Machine-learning estimates, not calculations

ML-r2SCAN+rVV10 gives cubic LuMg(111) on a tetragonal BiOCl(001) substrate (remark: this method failed a lab check: work of separation) a separation work of 0.93 J/m^2.

ML-r2SCAN+rVV10 gives I4/m Nb5Se4(100) on C2/c Ta2O5(111) (remark: this method failed a lab check: work of separation) a separation work of 0.44 J/m^2.

ML-r2SCAN+rVV10 predicts that α-Ga(111) on a cubic TiN(100) substrate has a separation work of 1.09 J/m^2.

ML-r2SCAN+rVV10 gives rhombohedral Y2C(0001) on a hexagonal C(0001) substrate a separation work of 1.44 J/m^2.

ML-r2SCAN+rVV10 gives P-3m1 Ta2C(01-11) on Pm-3m ThTe(110) a separation work of 2.24 J/m^2.

ML-r2SCAN+rVV10 predicts that P42/mbc SeO2(100) on P-3m1 SnS2(0001) has a separation work of 0.18 J/m^2.

ML-r2SCAN+rVV10 predicts that hexagonal Tc(0001) on a tetragonal Zr9S2(001) substrate has a separation work of 4.16 J/m^2.

ML-r2SCAN+rVV10 gives cubic SrF2(110) on a hexagonal InN(11-20) substrate a separation work of 0.66 J/m^2.

ML-r2SCAN+rVV10 gives orthorhombic Nb2B3(111) on a body-centered cubic W(100) substrate a separation work of 5.07 J/m^2.

ML-r2SCAN+rVV10 gives cubic LaPt2(111) on a cubic RbCl(100) substrate (remark: this method failed a lab check: work of separation) a separation work of 0.55 J/m^2.

ML-r2SCAN+rVV10 gives hexagonal Mg(0001) on a CsCl-type HoRh(110) substrate a separation work of 1.91 J/m^2.

ML-r2SCAN+rVV10 predicts that orthorhombic V3B4(001) on a hexagonal LiPd(10-10) substrate has a separation work of 3.65 J/m^2.

ML-r2SCAN+rVV10 predicts that face-centered cubic Pt(111) on a full-Heusler Co2FeSi(110) substrate has a separation work of 4.7 J/m^2.

ML-r2SCAN+rVV10 predicts that I4/mmm Ba2ZnN2(001) on F-43m AlP(110) has a separation work of 0.86 J/m^2.

ML-r2SCAN+rVV10 predicts that cubic TbHg(110) on a tetragonal AlInAs2(112) [zincblende (110)] substrate (remark: this method failed a lab check: work of separation) has a separation work of 1.6 J/m^2.

ML-r2SCAN+rVV10 predicts that a Hf(0001)/Nb-terminated NbB2(0001) stack (remark: this method has passed no lab check, and failed one on pairs that react) has an ideal work of separation (W_sep) of 4.67 J/m^2.